Surrogate-model predictions

SiC, Bi on the Si site paired with a Si vacancy with charge -1, 4H; ML-estimated r2SCAN; migration barrier 4.14 eV
cubic In2O3, nearest-neighbor pair of an extra, interstitial Cr atom and substitutional F on the O sublattice; ML-HSE06; fixed-charge binding energy for F_O(+1) + Cr_i(+2) → F_O–Cr_i(+3) -0.68 eV
bixbyite Y2O3, O on Y's site next to P on Y's site; ML-predicted HSE06 (remark: shallow levels aren't counted); energy of the +4/+3 transition below the conduction band bottom 5.29 eV
monoclinic HfO2 (P21/c), In on Hf's site next to a vacancy of Hf; ML-predicted HSE06; binding energy (positive if they attract) (between neutral defects) 0.8 eV
wurtzite ZnO, vacancy of Zn next to interstitial C; ML-HSE06; binding energy of the pair in charge state -1 3 eV
wurtzite AlN (P63mc), one Re atom in place of a host Al atom as a nearest neighbour of the H interstitial; ML-estimated HSE06 (remark: shallow levels aren't counted); depth of the +4/+3 level below the CBM 5.59 eV
zinc-blende GaP, In at a Ga site next to the P vacancy; ML-HSE06; complex binding energy, In_Ga(0) + v_P(+1) → In_Ga–v_P(+1) 0.67 eV
GeO2, +1 state of interstitially diffusing Bi, α-quartz; ML-estimated r2SCAN; energy barrier for diffusion (excluding formation) 0.95 eV